Surrogate-model predictions (not simulated directly).

[ML-r2SCAN+rVV10 with HSE06 band edges] PbO(100)/hexagonal CuAlO₂(10-10) heterojunction: valence band offset of the film with respect to the substrate = 0.55 eV
[ML-r2SCAN+rVV10 with HSE06 band edges] BeAl₂O₄(101)/YScO₃(001) heterojunction: valence band offset of the film with respect to the substrate = -0.80 eV